compound	space group	case	functional	remark	result
a-Ge30Ga37S33	-	-	ML-r2SCAN with HSE06's shift	a learned potential made the glass; this method failed a lab check	predicted Tauc band gap 1.0 eV
monolayer TiS3 on TaC(100)	-	-	ML-r2SCAN+rVV10	-	work of adhesion W_adh for rigid separation 1.0 J m⁻²
R3m MoS2(0001) on Fm-3m LiCl(100), fit 2	-	-	ML-r2SCAN+rVV10 with HSE06 band edges	-	valence-band edge of the film above that of the substrate 2.2 eV
Pm-3m NbIr3(111) on I4/mmm Ba3In2O6(001)	-	-	ML-r2SCAN+rVV10 with HSE06 band edges	this method failed a lab check	n-type Schottky barrier -0.3 eV
orthorhombic Rh2EuTi(2 2 1)	Cmcm	-	ML-r²SCAN	-	surface energy per unit area 1.4 J m⁻²
monoclinic Mg4O3F2	C2/m	-	ML-r²SCAN	without LO-TO splitting	highest optical phonon frequency at Γ 641 1/cm
orthorhombic Ca2CrNiAsPb	Cmcm	-	ML-r²SCAN	-	predicted bandgap energy 0.0 eV
a-Si0.59B0.41O0.735N0.706	-	-	ML-r²SCAN	a learned potential made the glass	dielectric constant κ (static) 5.2
bilayer PdSeS	-	-	ML-r2SCAN+rVV10	this method failed a lab check	interlayer separation energy 0.41 J m⁻²
In0.75Al0.25As0.9375P0.0625/GaP0.375Sb0.625 on InP(001)	-	-	ML-HSE06 + SOC	this method failed a lab check	conduction-band edge of the second layer above that of the first layer 0.5 eV
CsTl15Bi4	P4/mmm	-	ML-r2SCAN+rVV10	-	predicted bandgap energy 0.0 eV
amorphous Ge83Zr9Zn8 oxide	-	-	ML-r²SCAN	a learned potential made the glass	dielectric constant κ (static) 7.4
NbTl gate electrode on a-Al2O3	-	-	ML-r²SCAN	a learned potential made the glass; this method failed a lab check	Φ_m,eff 4.0 eV
P21/c SrNb2O6(101) covered by I4/mmm NbPd3(001)	-	-	ML-r2SCAN+rVV10 with HSE06 band edges	this method failed a lab check	n-type Schottky barrier 0.4 eV
hexagonal VZnNiO6	P-62c	neutral O vacancy (Vac_O), O-rich regime	ML-r²SCAN	-	defect formation energy 0.0 eV
monoclinic Cr3Mn3ThCeSe6O28	C2/m	-	ML-r²SCAN	-	m_h* 13 m0